Surrogate-model predictions

crystal; theory; remark; result
C2/c Pd5B2(100) on P4/mbm Hf3Ge2(110); estimated r2SCAN+rVV10; -; work per unit area to separate the interface into two free surfaces 4.01 J/m^2
hexagonal Tl(10-11) on top of hexagonal NbN(10-10); estimated r2SCAN+rVV10; -; work per unit area to separate the interface into two free surfaces 1.01 J/m^2
hexagonal YSi2(11-20) on top of hexagonal Zr5Ge3(0001); estimated r2SCAN+rVV10; -; work per unit area to separate the interface into two free surfaces 2.73 J/m^2
Cr(110) on top of TaB(101) (CrB structure); estimated r2SCAN+rVV10; this method has passed no lab check, and failed one on pairs that react; reversible work per unit area to separate the interface into two free surfaces 3.9 J/m^2
P-3m1 Co2AlSi2(0001) on F-43m InSb(100); estimated r2SCAN+rVV10; this method failed a lab check: work of separation; work per unit area to separate the interface into two free surfaces 1.07 J/m^2
Ir(111) on Nb-ended NbB2(0001) (aluminium diboride structure); estimated r2SCAN+rVV10; this method has passed no lab check, and failed one on pairs that react; reversible work per unit area to separate the interface into two free surfaces 6.34 J/m^2
cubic SrHg(100) on top of tetragonal BaTiO3(100); estimated r2SCAN+rVV10; this method failed a lab check: work of separation; work per unit area to separate the interface into two free surfaces 2.8 J/m^2
Pm-3m SrTl(110) on I4/mcm W5Si3(110); estimated r2SCAN+rVV10; -; work per unit area to separate the interface into two free surfaces 2.16 J/m^2
rhombohedral Zr3O(0001) on top of hexagonal Ti3Al(0001); estimated r2SCAN+rVV10; -; work per unit area to separate the interface into two free surfaces 4.07 J/m^2
cubic Cr(110) on top of hexagonal TaB2(10-12); estimated r2SCAN+rVV10; -; work per unit area to separate the interface into two free surfaces 4.65 J/m^2
Fm-3m Ag(111) on P2/c ZnWO4(110); estimated r2SCAN+rVV10; this method failed a lab check: work of separation; work per unit area to separate the interface into two free surfaces 0.77 J/m^2
orthorhombic Au2O3(110) on top of hexagonal BN(0001); estimated r2SCAN+rVV10; -; work per unit area to separate the interface into two free surfaces 0.65 J/m^2